Rough figures, taken from calculations and perturbed at random.

For O migration by the vacancy mechanism in Si3N4 (P63/m, β-phase, on N's site, paired with a vacancy of N, charge +2) (remark: At the highest saddle the closed shell isn't the lowest electronic state), approximate r2SCAN gives the upper bound on the 3D migration barrier as 5.5 eV.
For diffusion of interstitial vanadium in θ-alumina (charge state +2, unpaired electrons: 3) (remark: r2SCAN's barrier changed by +0.36 eV from the smaller supercell to the larger, so it may not be converged in the cell's size; By the program's test, r2SCAN's top is a crossing of two electronic states, and not a smooth saddle), approximate r2SCAN gives the upper bound on the 3D migration barrier as about 1.4 eV.
The predicted upper bound on the 3D migration barrier for diffusion of interstitial C in hexagonal boron nitride (charge state -2), using approximate r2SCAN, is about 1.9 eV.
At the approximate r2SCAN level, the upper bound on the 3D migration barrier for diffusion of interstitial Pd in polar orthorhombic hafnium oxide (charge state +2) is 3.45 eV.
For the Se–vacancy pair moving on the S sublattice in bulk 2H-tungsten disulfide (charge state 0) (remark: At the highest saddle the closed shell isn't the lowest electronic state; If the spin changes on the way, to 2 unpaired electrons, the barrier in r2SCAN could be as low as 3.18 eV; If the spin changes on the way, to 2 unpaired electrons, the barrier in HSE06 could be as low as 3.23 eV), we find the approximate r2SCAN upper bound on the 3D migration barrier to be 5.05 eV.
Using approximate r2SCAN, we find that the upper bound on the 3D migration barrier for the Ga–vacancy pair moving on the Ta sublattice in WC-type tantalum nitride is 4.42 eV.
The approximate r2SCAN data give the upper bound on the 3D migration barrier for diffusion of interstitial Cu in polar orthorhombic hafnium oxide (charge state +2, unpaired electrons: 1) as about 3.65 eV.
Approximate r2SCAN upper bound on the 3D migration barrier for diffusion of interstitial Al in rutile titanium dioxide (charge state +3): 1.17 eV.
In the case of diffusion of interstitial Fe in monoclinic hafnium oxide (charge state 0, unpaired electrons: 2), the upper bound on the 3D migration barrier from approximate r2SCAN is 2.97 eV.
Property: upper bound on the migration barrier in the (1 0 0) plane; system: the W–vacancy pair moving on the Hf sublattice in monoclinic hafnium oxide (charge state -2) (remark: The r2SCAN search in the smaller supercell gave a path whose top lies 0.2 eV above this path's highest saddle in that same cell); approximate r2SCAN value: about 4.5 eV.
For a system consisting of diffusion of interstitial La in rhombohedral lithium tantalate (charge state +3), the approximate r2SCAN upper bound on the 3D migration barrier is 5.4 eV.
In the approximate r2SCAN description of diffusion of interstitial H in ordered crystalline IGZO (charge state +1), the upper bound on the 3D migration barrier is about 1.1 eV.
Going by approximate r2SCAN, the upper bound on the 3D migration barrier for diffusion of interstitial Na in garnet YAG (charge state +1) should be 0.9 eV.
Modelling Cl migration by the interstitial mechanism in Y3Al5O12 (Ia-3d, garnet, charge -1) (remark: In r2SCAN a form with the displaced host atom further from the guest, or the host further rearranged, lies up to 0.7 eV below the lowest compact form) with approximate r2SCAN, one finds that the upper bound on the 3D migration barrier is 1.39 eV.
Evaluating the upper bound on the migration barrier in the (0 1 0) plane for diffusion of interstitial W in ordered ferroelectric Hf₀.₅Zr₀.₅O₂ (charge state +2) with approximate r2SCAN gives about 2.93 eV.
